ML-r2SCAN+U gives monoclinic Mn5C3O16 in Cm a hole mass of 7.2 m0.
ML-r2SCAN+rVV10 predicts that amorphous Ge–Zr–Nb–Si–O (12.3 at.% Ge, 12 at.% Zr, 5.8 at.% Nb, 2.3 at.% Si and 67.6 at.% O) (remark: a learned potential made the glass) has a formation energy per atom (E_form) of -2.70 eV/atom.
ML-r2SCAN meta-GGA predicts that a single In ↔ B site swap in monoclinic Lu6In5BO18 in Cm (charge: 0) has an antisite pair formation energy (nearby sites) of 0.98 eV.
ML-r2SCAN+rVV10 predicts that monoclinic CaLaUTl2Pb4Se9 in C2 has a hole mass of 2.79 m0.
ML-r2SCAN meta-GGA gives rhombohedral RbBe2(BO3)F2 in R32 (remark: without LO-TO splitting) a top zone-centre optical mode of 1278 cm^-1.
ML-r2SCAN+rVV10 gives monoclinic Ba4CuCN2 in P2/m a B_0 of 27.3 GPa.
ML-HSE06+SOC gives the In0.5Ga0.5As0.5P0.5/AlAsP (P fraction 0.625) heterojunction, coherently strained to (001)-oriented In0.3125Al0.6875As0.875P0.125 (remark: this method failed a lab check) a valence-band offset (first layer minus the second layer) of 0.42 eV.
ML-r2SCAN on a learned potential's paths gives F migration by the vacancy mechanism in BiOF in R-3m (charge: -1, path: the easiest) a migration barrier of 0.41 eV.